* tetragonal Sn(100)/C-type Lu$_2$Si$_2$O$_7$(110) contact, coincidence cell 2: ML-r2SCAN+rVV10 with HSE06 band edges (remark: this method failed a lab check) electron barrier height 2.43 eV
* C$_{18}$H$_{20}$Br$_2$N$_4$O$_6$ in P$\bar{1}$, #2, hydrogen self-interstitial ($\mathrm{H_{i}}$), at the defect's most favorable μ limit: ML-r2SCAN with HSE06 band edges (remark: further charges may be stable) E$_{form}$ (E$_F$ at midgap) 1.25 eV
* Sb$_4$TeSe$_5$ in R3m, #160, antimony vacancy ($\mathrm{V_{Sb}}$): ML-r2SCAN+rVV10 with HSE06 band edges (remark: further charges may be stable) (0/-) charge transition level above the VBM 0.00 eV
* GeSiSe$_3$ in P$\bar{3}$1m, #162, Ge–Si antisite pair, charge: 0: ML-r2SCAN+rVV10 defect formation energy E$_{form}$ of a closely spaced antisite pair 0.48 eV
* interface between In(101) and MgF$_2$(110) (rutile type): ML-r2SCAN+rVV10 with HSE06 band edges electron barrier height 2.33 eV
* Ga-Ta-P amorphous alloy (21 at.% Ta and 17 at.% P, balance Ga): ML-r2SCAN (remark: a learned potential made the glass) mass density ρ$_m$ 8.38 g/cm3
* junction between PbSnO$_3$ and SrZr$_{0.25}$Sn$_{0.75}$O$_3$, (001) orientation, at the in-plane lattice constant of PbHf$_{0.75}$Sn$_{0.25}$O$_3$: an ML model of a dielectric-dependent hybrid with spin–orbit coupling (remark: this method failed a lab check) valence band step from SrZr$_{0.25}$Sn$_{0.75}$O$_3$ to PbSnO$_3$ 1.09 eV
* Na$_2$SiB$_{26}$C$_7$ in I2$_1$3, #199, neutral sodium vacancy ($\mathrm{V_{Na}}$), μ_Na at the Na-rich limit: ML-r2SCAN defect formation enthalpy ΔH$_f$ 1.75 eV
* Co-Fe-B-Sc amorphous alloy (23 at.% Fe, 22 at.% B and 5 at.% Sc, balance Co): ML-r2SCAN (remark: a learned potential made the glass) formation energy E$_f$ -0.04 eV atom⁻¹
* Mg$_2$OSe in Pm, #6: ML-r2SCAN high-frequency dielectric constant 4.04
* Er$_2$FeSe$_4$(001) surface in C2/m, #12: ML-r2SCAN γ$_{surf}$ 0.38 J/m^2
* SnY$_6$As$_3$S$_2$(100) surface in C2/m, #12: ML-PBEsol γ$_{surf}$ 0.70 J/m^2
* hexagonal close-packed Lu(0001) on tetragonal KN$_3$(100): ML-r2SCAN+rVV10 (remark: this method failed a lab check) ideal work of separation 1.46 J/m^2
* Sc$_2$Mn$_9$Co$_3$Si$_5$Pt$_3$ in P1, #1: ML-r2SCAN heat of formation -0.54 eV atom⁻¹
* MnCo3SnHgSe5 in Cmme: ML-r2SCAN resistivity ρ at 300 K 100 micro-ohm cm
* Zr$_4$ZnCa$_{23}$O$_{32}$ in Amm2, #38: ML-r2SCAN modulus of rigidity 70 GPa
* Fe$_4$Sc$_{12}$LiNa$_7$O$_{28}$ in P$\bar{1}$, #2: ML-r2SCAN+U and HSE06 high-frequency dielectric constant 3.72
* Tc$_4$ZrTa$_3$ in Im$\bar{3}$m, #229: ML-r2SCAN bulk modulus B 252 GPa
* Ba13Na3Os3O24 in R-3c: ML-r2SCAN predicted E$_{gap}$ 0.00 eV
* Cd3Pt on amorphous HfO2: ML-r2SCAN (remark: a learned potential made the glass) W$_{sep}$ (unrelaxed) 0.80 J/m^2
* NaAlTlGaS4 in P-1: ML-r2SCAN bulk modulus B 25.9 GPa
* HgLi$_4$TeO$_6$ in C2, #5: ML-r2SCAN effective mass of electrons 0.49 m_e
* Sr$_3$Zr$_2$TiIn$_6$O$_{18}$ in C2/c, #15: ML-HSE06, on the structure from r2SCAN electronic contribution to the relative permittivity at the HSE06 level 3.70
* GaN channel with an a-La$_{0.8}$Sm$_{0.2}$O$_{1.5}$ dielectric: ML-r2SCAN with hybrid band edges (remark: a learned potential made the glass; this method failed a lab check; 4f levels left out) ΔE$_c$ (La$_{0.8}$Sm$_{0.2}$O$_{1.5}$ relative to GaN) 1.61 eV